Calculated results with some random noise added

monoclinic HfO2, Sc_Hf-F_i pair; approximate HSE06 (remark: Sc_Hf–F_i(0) can rearrange into a lower defect; the host may rearrange around Sc_Hf–F_i(0); Sc_Hf–F_i can rearrange into a lower defect; the host may rearrange around F_i(0); F_i can rearrange into a lower defect); binding energy of the neutral pair 1.35 eV
4H-SiC, Ga at a Si site beside B on the C site; approximate HSE06; binding energy (positive if they attract) (B_C(0) + Ga_Si(-1) → B_C–Ga_Si(-1)) 0.5 eV